Task: estimate the ML-r²SCAN+rVV10 result for Hf(0001) on Ti-ended Ti2SC(0001) (211 MAX structure) (remark: this method failed a lab check).
Answer: separation work 4.05 J m⁻²

Q: What does ML-r²SCAN+rVV10 give for Pb(111)/lithiophosphate-structured Li3PO4(010) (remark: this method failed a lab check)?
A: The separation work is 0.33 J m⁻².

Q: What does ML-r²SCAN+rVV10 give for Al(111)/Ti-terminated 312 MAX-structured Ti3SiC2(0001) (remark: this method failed a lab check)?
A: The separation work is 3.78 J m⁻².

Task: estimate the ML-r²SCAN+rVV10 result for Zn(0001) on YB-ended YB2(11−21) (aluminium diboride structure) (remark: this method failed a lab check).
Answer: separation work 2.10 J m⁻²

Task: estimate the ML-r²SCAN+rVV10 result for Fe(110) on HfO2(001) (tetragonal zirconia structure) (remark: this method failed a lab check).
Answer: separation work 1.79 J m⁻²

Task: estimate the ML-r²SCAN+rVV10 result for Au(111)/niobium monoxide-structured NbO(110) (remark: this method failed a lab check).
Answer: separation work 2.65 J m⁻²

Task: estimate the ML-r²SCAN+rVV10 result for Cr(110)/Pt-terminated delafossite-structured PtCoO2(0001) (remark: this method failed a lab check).
Answer: separation work 5.97 J m⁻²

Task: estimate the ML-r²SCAN+rVV10 result for Rh(111)/N-terminated TaN(10−12) (tungsten carbide type) (remark: this method failed a lab check).
Answer: separation work 2.77 J m⁻²